Estimated by a model fitted to DFT

Al on Si's site next to Au on Si's site in 4H-SiC (P63mc) was studied in ML-estimated DFT-HSE06, where its binding energy (energy released on pairing) for Al_Si′ + Au_Si^× -> (Al_Si–Au_Si)′ equals 0.1 eV.